These calculated values have been blurred a little, so none is exact.

Q: What is the approximate r2SCAN interfacial segregation energy (Si bulk reference) for P incorporated on Ge or Si sites at the boundary between the Ge layer and the underlying Si(111) (sheet concentration of 1.95×10¹⁴ atoms/cm²)? A: about 0.0 eV.
[approximate HSE06] The metastable (2+/+) level relative to the valence band maximum for C on N's site next to Fe on Ga's site in wurtzite GaN (P63mc) is about 0.00 eV.
In the case of an aluminum antimonide/zinc telluride heterostructure (substrate: Hg0.25Cd0.75Se(110)), the valence band discontinuity ΔEv (positive if higher in AlSb) from approximate HSE06 + SOC is about 0.33 eV.
Approximate r2SCAN predicts the pair binding energy for N_P^{×} + H_i^{•} ⇌ (N_P–H_i)^{•} (> 0 is attractive) for N on P's site next to interstitial H in zinc-blende InP (F-43m) to be about 1.6 eV.
Approximate r2SCAN+rVV10 with HSE06 band edges puts the conduction band discontinuity ΔEc (positive if higher in ScOBr) for a bilayer with scandium oxybromide on top of tin monoxide at about -1.32 eV.
If you need the conduction band discontinuity ΔEc (positive if higher in β-Al0.75In0.25GaO3) for a β-Ga1.75In0.25O3/β-In0.25Al0.75GaO3 heterostructure (substrate: β-Al0.75In0.25GaO3(001)), approximate dielectric-dependent hybrid + SOC gives about 0.60 eV.
The approximate r2SCAN data give the segregation energy per defect for a Σ = 9 (221) CSL boundary in cobalt containing an interstitial S atom at site 1 and F in place of the tightly packed host atom (cell enlarged 2-fold) as about -1.60 eV.
The entry for Ta on Hf's site next to a vacancy of Zr in HfZrO4 (Pc, an ordered alloy) (remark: the host may rearrange around Ta_Hf–v_Zr(0); Ta_Hf–v_Zr can rearrange into a lower defect; v_Zr(0) can rearrange into a lower defect; the host may rearrange around v_Zr(0); v_Zr can rearrange into a lower defect) records the approximate HSE06 pair binding energy for neutral pair from neutral constituents (> 0 is attractive) as about 4.29 eV.
With the approximate HSE06 functional, the pair binding energy for Fermi level at the valence band maximum (> 0 is attractive) for a complex of carbon in an interstitial position and oxygen in an interstitial position (C_i–O_i) in diamond cubic Si (Fd-3m, no. 227) works out to 1.91 eV.
The short answer is that the approximate r2SCAN minimum energy found with respect to the nearest pair for charge +1 and defect–defect distance 4.8 Å for a complex of magnesium on the scandium site and an oxygen vacancy (MgSc–VO) in cubic Sc2O3 (Ia-3, no. 206) is 0.46 eV.
For Cu3Au (111)/lanthanum oxybromide (001) (matlockite structure), we find the approximate r2SCAN+rVV10 with HSE06 band edges electron injection barrier to be about 2.3 eV.
Within approximate r2SCAN, the segregation energy per defect for a Σ5(310) Rh GB with B_i at site 1 comes to about -1.30 eV.
The approximate HSE06 number for the pair binding energy for Fermi level at the conduction band minimum (> 0 is attractive) of a complex of tin on the indium site and fluorine in an interstitial position (Sn_In–F_i) in InGaZnO4 (P2/m, no. 10, alloy with ordered site occupancy) (remark: Sn_In–F_i(0) is lower with its parts further apart; Sn_In–F_i can rearrange into a lower defect; F_i can rearrange into a lower defect) is 0.0 eV.
Approximate r2SCAN predicts the segregation energy per defect for the Mo Σ17(530) GB with a loose-site vacancy and a tight-site vacancy to be about -1.9 eV.
Approximate HSE06 predicts the E_mig for 3D diffusion for As migration by the interstitial mechanism in SrTiO3 (I4/mcm, tetragonal, charge +5) to be about 2.36 eV.
